Estimates, from a fitted model

For each compound: ML-estimated thermal conductivity [W/(m K)]; ML-estimated melting point [K]
La3Fe5O12 = 4.3, 1800
Sr2.88Fe0.09Mn0.03Al2Zr2.94Hf0.06O12 = 3.4, 2200
CrK4O5 (P-1) = 1.5, 960
HfMnW3O12 = 2.2, 1500
PdSeYb = 1.7, 1600
Ga5O12Pr3 = 6.4, 2000
Cd0.41Hg0.59Se = 1.0, 1100
CeRu4S12 = 6.5, 1500
Cu0.55Ag0.4In0.8Ga0.2Te2 = 1.4, 1000
Ag0.97Tl0.03YbSe2 = 0.8, 1400
Al2Na3S3Sb3Te6 = 0.53, 860
I5Ta = 0.69, 660
Au0.8As0.2CrS2 = 1.2, 1300
BiKTe2 (R-3m) = 0.8, 1000
KNiSb = 14, 1100
Zr1.12Ir0.98Sb0.549In0.351 = 5.5, 2000
Al0.9Ga0.1N = 28, 2500
BaGa2O6Si = 2.7, 1800
Cs2F6GaNa (Fm-3m) = 1.4, 1100
PTe5 = 2.5, 580
Ni2FeNbO6 = 4.6, 1800
Sn0.1Pb0.9S = 1.1, 1200
Mg2Ge0.16Si0.84 = 4.3, 1300
Y0.04In0.96N = 34, 1700